Estimates, from a fitted model

Columns: ML-estimated static dielectric constant; ML-estimated melting point [K]
AlI2.85Br0.15 | 4.89 474
Ca4YFe3O10 | 18.5 1819
GdH6Pd3S6Cl3 | 8.2 693
YAg(CrO4)2 (space group P-1) | 11.6 1201
BaZnP4S12 | 8.0 895
Ba4TeMo2As2O17 | 11.1 1404
CaSr4Ta4O15 | 34.4 1966
ErYbO3 | 19.2 2634